A fitted model's guesses (not calculations)

formula & symmetry & functional & average linear thermal expansion coefficient at 300 K [×10⁻⁶ K⁻¹] \\
\hline
PtTeO & P2$_{1}$3 & ML-DFT-r2SCAN & 9 \\